# ML estimates for real and hypothetical materials (not simulated directly)

We ran ML-r²SCAN on CoGaZr (P-6m2) and found that its shear modulus G is 62 GPa.

When Sb2Sn(SO4)2·6H2O (P21/c) is calculated with ML-r²SCAN+U, the shear modulus G is 11.8 GPa.

When Ti2F3 (Cmcm) is calculated with ML-r²SCAN, the shear modulus G is 23.9 GPa.

When HoPtSi (Pnma) is calculated with ML-r²SCAN, the shear modulus G is 71 GPa.